## hexagonal Zr3Ni2PdIr3 (No. 189)
ML-r2SCAN results
absorption of a small sphere in water (400 to 700 nm): 9.6 μm²/μm³

## monoclinic ScLa3Zr2C6 (No. 12)
ML-r2SCAN results
absorption of a small sphere in water (400 to 700 nm): 19.1 μm²/μm³

## tetragonal YZr2Cu (No. 99)
ML-r2SCAN results
absorption of a small sphere in water (400 to 700 nm): 18.1 μm²/μm³

## monoclinic Sn6CO5 (No. 12)
ML-r2SCAN results
absorption of a small sphere in water (400 to 700 nm): 15.2 μm²/μm³

## monoclinic Zn4NiPd2Au2 (No. 12)
ML-r2SCAN results
absorption of a small sphere in water (400 to 700 nm): 22.4 μm²/μm³

## tetragonal SrPt4Sn2 (No. 140)
ML-r2SCAN results
absorption of a small sphere in water (400 to 700 nm): 19.9 μm²/μm³

## ScTiGa2 (P4/mmm)
ML-r2SCAN results
absorption of a small sphere in water (400 to 700 nm): 13.7 μm²/μm³

## hexagonal Y3Sc2Sn3 (No. 193)
ML-r2SCAN results
absorption of a small sphere in water (400 to 700 nm): 15.9 μm²/μm³

## orthorhombic Ti3CoRh2In2Al (No. 38)
ML-r2SCAN results
absorption of a small sphere in water (400 to 700 nm): 11.0 μm²/μm³

## CaNb3Ga4Ir3C (P-43m)
ML-r2SCAN results
absorption of a small sphere in water (400 to 700 nm): 9.9 μm²/μm³

## orthorhombic Y10Ag3Bi5 (No. 47)
ML-r2SCAN results
absorption of a small sphere in water (400 to 700 nm): 15.6 μm²/μm³

## Pd3Al2 (R-3m)
ML-r2SCAN results
absorption of a small sphere in water (400 to 700 nm): 31.2 μm²/μm³

## tetragonal Hf12ScCu2TeC9 (No. 99)
ML-r2SCAN results
absorption of a small sphere in water (400 to 700 nm): 16.5 μm²/μm³

## hexagonal Sr3Ga4Ge2 (No. 189)
ML-r2SCAN results
absorption of a small sphere in water (400 to 700 nm): 13.5 μm²/μm³

## La5InAu4 (P4/mmm)
ML-r2SCAN results
absorption of a small sphere in water (400 to 700 nm): 27.3 μm²/μm³

## tetragonal Nd2Nb17Si4Ni7Ge7 (No. 111)
ML-r2SCAN results
absorption of a small sphere in water (400 to 700 nm): 11.6 μm²/μm³

## orthorhombic U12In3Si (No. 47)
ML-r2SCAN results
absorption of a small sphere in water (400 to 700 nm): 10.2 μm²/μm³

## tetragonal MgAu2Bi (No. 123)
ML-r2SCAN results
absorption of a small sphere in water (400 to 700 nm): 11.5 μm²/μm³

## tetragonal Rh2AgSn2 (No. 127)
ML-r2SCAN results
absorption of a small sphere in water (400 to 700 nm): 15.8 μm²/μm³

## La5Ag4Zn (P4/mmm)
ML-r2SCAN results
absorption of a small sphere in water (400 to 700 nm): 26.4 μm²/μm³

## orthorhombic YScNiGa (No. 38)
ML-r2SCAN results
absorption of a small sphere in water (400 to 700 nm): 19.9 μm²/μm³

## cubic Sc2PtSi (No. 225)
ML-r2SCAN results
absorption of a small sphere in water (400 to 700 nm): 15.9 μm²/μm³

## orthorhombic ScHfZn3 (No. 63)
ML-r2SCAN results
absorption of a small sphere in water (400 to 700 nm): 22.2 μm²/μm³

## tetragonal Sr2CaSn4Ge3 (No. 115)
ML-r2SCAN results
absorption of a small sphere in water (400 to 700 nm): 14.9 μm²/μm³